Estimates, from a fitted model

# ML-estimated formation enthalpy [eV/atom]; ML-estimated volume per atom [Å³]; ML-estimated melting temperature [K]; ML-estimated bulk modulus [GPa]; ML-estimated Debye temperature [K]
Sc<sub>2</sub>N<sub>6</sub>, -0.50 11.82 1127 82 500
S<sub>3</sub>OsSr, -1.11 19.91 1469 86 260
InRbTe<sub>2</sub> [No. 122], -0.80 37.8 992 17.2 136
Se<sub>6</sub>W, -0.19 25.5 693 18.9 153
SnSrF<sub>6</sub>, -3.28 17.21 1144 23.4 241
YbPSe<sub>3</sub>, -1.05 24.9 1202 40.8 191
Cu<sub>2</sub>SiAg<sub>2</sub>O<sub>5</sub>, -1.28 12.29 1214 92 282
Al<sub>13</sub>Gd, -0.17 18.01 1124 78 429
CeC, -0.47 18.91 2133 88 286
ZnFeCl5, -1.19 24.5 565 18.3 205
Ti0.91Si0.09O [Fm-3m], -2.77 10.71 2253 199 642
KNdO2, -2.93 17.65 2120 76 370
Ce2NiO3 [Immm], -2.99 14.51 2115 129 365
SrAl3 [Pm-3m], -0.26 22.7 1278 51 368
Pd<sub>2</sub>Gd, -0.86 18.41 1701 122 233
Pb<sub>2</sub>Ag<sub>3</sub>In<sub>3</sub>Se<sub>8</sub>O<sub>32</sub>, -1.00 14.41 889 55 268
ScSmS<sub>3</sub>, -2.29 21.4 1750 82 325
Rb2SeBr6, -1.03 32.4 875 16.1 138
GaFO, -2.61 10.78 1690 128 527
CeBr, -1.64 29.7 1442 40.5 187
Hf<sub>5</sub>Mn<sub>3</sub>, -0.15 18.02 1826 123 275
CaNaN, -0.53 16.92 1238 66 469
SbTeBr, -0.33 31.8 675 22.9 148
La<sub>5</sub>Se<sub>7</sub>, -2.25 26.6 2078 75 235